Machine-learning estimates for possibly hypothetical materials

We ran ML-r2SCAN and r2SCAN+rVV10 on Rb$_3$Sb (space group No. 225) and found that its high-frequency dielectric constant is 6.29.